Output of a DFT surrogate

When tetragonal Sr₂AgAu₄Zn₃ [P-4m2, #115] is calculated with ML-r2SCAN, the mean sound speed is 1.33 km/s.
We ran ML-r2SCAN on tetragonal Pt₇InTe₂ [I4/mmm, #139] and found that its states at the Fermi level is 0.424 per eV per atom.
When monoclinic Mg₃BiRh₂Au₂ [Cm, #8] is calculated with ML-r2SCAN, the elastic constant (C11) is 156 GPa.
When orthorhombic Zn₂TeS₂ [Immm, #71] is calculated with ML-r2SCAN, the interband ε2 (0.75 eV) is 1.72.
We ran ML-r2SCAN on tetragonal CsAuH₃ [I4/mmm, #139] and found that its electron mass (in the ab plane) is 0.42 m_e.
We ran ML-r2SCAN+rVV10 on monoclinic ZnO₂F₄ [C2, #5] and found that its bulk over shear modulus is 2.34.
When monoclinic Li₂ZnF₄ [P2₁/c, #14] is calculated with ML-HSE06, the estimated least direct gap is 7.64 eV.
We ran ML-r2SCAN+rVV10 on BaAgP(0001) with a Ti(10-10) overlayer, lattice match 2 and found that its interface dipole is 2.62 eV.
When monoclinic Ca₂AuZn₂ [C2/m, #12] is calculated with ML-r2SCAN, the width of hyperbolic range is 0.000 eV.
We ran ML-r2SCAN on tetragonal MgVNi₆ [P4/mmm, #123] and found that its spin polarisation at Fermi level is -74 %.
When Ga(010) on ZnTiO3(0001) (ilmenite structure) is calculated with ML-r2SCAN+rVV10 (remark: this method failed a lab check), the contact angle is 105 degrees.
We ran ML-r2SCAN on tetragonal MgW₂Ga₄ [I4/mmm, #139] and found that its Young's modulus is 213 GPa.
We ran ML-r2SCAN+rVV10 on TiO₂(100) (P4₂/mnm) with an AcOBr(001) overlayer and found that its interface dipole is -0.05 eV.
When cubic RhPtCuPd [F-43m, #216] is calculated with ML-r2SCAN, the bulk over shear modulus is 2.78.
We ran ML-r2SCAN on tetragonal Sr₂Rh₅AlGe₂ [P4/mbm, #127] and found that its interband ε2 (2 eV) is 16.6.
We ran ML-r2SCAN on triclinic NbGe₅ [P1, #1] and found that its mean interband ε2 from 800 to 2500 nm is 30.5.